Learned estimates of DFT results for real and hypothetical materials (not simulated directly):

Task: estimate the ML-DFT-r2SCAN result for the NaCoTiO4(10-1) surface (P2_1/m).
Answer: ionization potential 4.61 eV

Task: estimate the ML-r2SCAN+rVV10 result for the TiGe2O6(20-1) surface (C2/c).
Answer: ionization potential 8.36 eV